Values estimated by a neural network for possibly hypothetical materials (not calculations):

Zn3Fe6BiP3O21 [Pc, No. 7] / ML-r2SCAN+U / shear elastic modulus 51 GPa
GaSi4C4N [R3m, No. 160] / ML-r²SCAN / ΔHf -0.42 eV per atom
gallium monoxide (GaO) [I4/mmm, No. 139] / ML-r²SCAN / ε_elec from r2SCAN 4.30
ML platinum disulfide on a copper (100) electrode / ML-r2SCAN+rVV10 / unrelaxed W_sep 1.40 J m-2
glassy Al2O3-HfO2-Nb2O5 (molar ratio 64.3:26.1:9.6) / ML-r2SCAN+rVV10 (remark: a learned potential made the glass) / gravimetric density 4.65 g cm⁻³
amorphous Si89Y11 oxynitride with 37% N / ML-HSE (remark: a learned potential made the glass) / estimated band gap including tail states 4.50 eV
Mn2RuPt9 [P4/mmm, No. 123] / ML-r²SCAN / ΔHf -0.34 eV per atom
monolayer GaTe on Y(0001) / ML-r2SCAN+rVV10 with HSE06 band edges (remark: this method failed a lab check) / Schottky barrier to the conduction band 1.00 eV
KCuThSe3 (010) surface [Cmcm, No. 63] / ML-r2SCAN+rVV10 / surface energy per unit area 0.35 J m-2
zirconium (0001)/hafnium silicate (100) / ML-r2SCAN+rVV10 (remark: this method failed a lab check) / work of separation 1.74 J m-2
orthorhombic ruthenium diantimonide (101)/monoclinic barium orthotitanate (10-1) interface / ML-r2SCAN+rVV10 with HSE06 band edges / band offset VBM(RuSb2) − VBM(Ba2TiO4) 3.22 eV
Y6Al12CoCu9Pt2 [P2, No. 3] / ML-r²SCAN / estimated bandgap 0.00 eV